Estimated by a model fitted to DFT

According to surrogate r2SCAN+rVV10, P213 CoSi(100) on R-3m Ba3Nb2O8(0001) (remark: this method failed a lab check: work of separation) has a W_sep of 0.4 J/m^2.